Values estimated by a neural network

ML-HSE06+SOC gives the interface of In₀.₀₆₂₅Al₀.₀₆₂₅Ga₀.₈₇₅P with InₓAl₁₋ₓAs (x = 0.5625) (substrate: AlP(001)) (remark: this method failed a lab check) an electron barrier from the first layer into the second of -0.38 eV.
ML-r2SCAN with hybrid band edges predicts that amorphous Dy0.7Sn0.3O1.65 on 4H-SiC (remark: a learned potential made the glass; this method failed a lab check; 4f levels left out) has an electron barrier of -0.67 eV.
ML-r2SCAN+rVV10 gives a (001)-oriented surface of tetragonal BiInBa₂O₃ (P4/nmm) a work function of 2.34 eV.
ML-r2SCAN gives rhombohedral Au₆Mg₈Sc (R3̄) a predicted band gap of 0.00 eV.
ML-r2SCAN predicts that trigonal V₃Al₅Li₆O₁₅ (P31m) has a mean lattice thermal conductivity with one isotope of each element at 300 K by the Boltzmann equation in r2SCAN of 12.5 W/(m K).
ML-r2SCAN predicts that a (123̄2)-oriented surface of rhombohedral Sc₈P₃NSe₄ (R3̄m) has a surface energy of 0.74 J/m2.
ML-r2SCAN+rVV10 with HSE06 band edges gives interstitial Zr in triclinic Zr₂O₃Cl₂ (P1̄) (growth conditions most conducive to defect formation) (remark: further charges may be stable) a formation energy with Fermi level in mid gap of -0.80 eV.
ML-r2SCAN gives Ba6GaN (R-3) a formation energy of -0.29 eV/atom.
ML-HSE06+SOC predicts that the interface of InAs₁₋ₓSbₓ (x = 0.25) with Al₀.₆₂₅Ga₀.₃₇₅As₀.₃₇₅Sb₀.₆₂₅ (substrate: GaSb(001)) (remark: this method failed a lab check) has an electron barrier from the first layer into the second of 1.09 eV.
ML-r2SCAN gives a (100)-oriented surface of monoclinic Na₂Te₂O₇ (C2/c) an ionization potential of 6.49 eV.
ML-r2SCAN with HSE06 band edges predicts that LaPd₃ on Ge(001) (remark: this method failed a lab check) has an electron barrier of 0.49 eV.
ML-HSE06 predicts that a Mg atom occupying a Tm lattice site in monoclinic InTm₂Na₃Se₆ (C2/m) (remark: further charges may be stable; 4f levels left out) has a transition level above valence band (+1/0) of 0.23 eV.
ML-r2SCAN predicts that tetragonal Cd₃SiAs₂Se₂ (P4̄m2) has a shear modulus of 22.2 GPa.
ML-r2SCAN predicts that a (001)-oriented surface of orthorhombic GaZn₃Mn₄ (Pmmm) has an adsorption energy of F by r2SCAN of -1.20 eV.
ML-r2SCAN predicts that the (11-20) surface of YZr2NbSnC3 (P63mc) has a surface energy of 1.91 J/m2.
ML-r2SCAN+rVV10 with HSE06 band edges predicts that Ni(001) in contact with Na₂O(111) (antifluorite type) has an electron barrier of 2.51 eV.
ML-r2SCAN with HSE06 band edges predicts that F on O's site in Sr2RhTaO6 (I4/m) (in the growth that favours it most) (remark: further charges may be stable) has a formation energy with Fermi level in mid gap of 1.45 eV.
ML-r2SCAN predicts that a (170)-oriented surface of orthorhombic Ga₂AuCa (Cmcm) has a work function of 3.25 eV.
ML-r2SCAN predicts that a (011)-oriented surface of orthorhombic Rh₃ZnV₅Al₃ (Immm) has a surface energy of 2.30 J/m2.
ML-r2SCAN+rVV10 gives amorphous Ta₁₁.₁W₈.₈Ge₈.₆O₇₁.₅ (remark: a learned potential made the glass) a Young's modulus of 54 GPa.
ML-r2SCAN+rVV10 with HSE06 band edges gives the BaNb₄O₆(001)/LaInO₃(100) interface (remark: this method failed a lab check) an electron barrier of 0.99 eV.
ML-r2SCAN with hybrid band edges predicts that the a-Sc₀.₆Sn₀.₄O₁.₇/Ga₂AsSb interface (remark: a learned potential made the glass; this method failed a lab check) has an electron barrier of 0.99 eV.
ML-r2SCAN gives largely disordered Au3Nb on amorphous Al2O3 with 4.5 O/nm² between them (remark: a learned potential made the glass; this method failed a lab check) an effective work function of 5.40 eV.
ML-r2SCAN predicts that the (10-11) surface of Y4Zn3Sn (R-3m) has a work function of 3.36 eV.
ML-r2SCAN gives orthorhombic GaPdY (Pnma) a formation energy of -0.95 eV/atom.
an ML model of a dielectric-dependent hybrid+SOC predicts that PbHf0.25Ge0.75O3/Ba0.5Pb0.5TiO3 on AgNbO3(001) (remark: this method failed a lab check) has an electron barrier from the first layer into the second of -0.41 eV.
ML-HSE06+SOC gives In0.3125Al0.6875N/GaN on AlN(0001) (remark: this method failed a lab check) an electron barrier from the first layer into the second of 0.33 eV.
ML-r2SCAN gives a (110)-oriented surface of tetragonal In₃ThSiB₁₈ (P4̄) a work function of 4.21 eV.
ML-r2SCAN+rVV10 predicts that Mo(110) in contact with MgWO₄(010) (wolframite type) (remark: this method failed a lab check) has a work of separation of 1.24 J/m².
ML-r2SCAN predicts that NiAlYTa glass (atomic ratio Ni:Al:Y:Ta = 49:27:19:5) (remark: a learned potential made the glass) has a density of 6.58 g/cm³.
ML-r2SCAN+rVV10 with HSE06 band edges gives the TaS₂/single-layer WSi₂N₄ junction (remark: this method failed a lab check) an electron barrier of 2.40 eV.
ML-r2SCAN+U gives Be4NiO5 (Pca21) a bulk modulus of 212 GPa.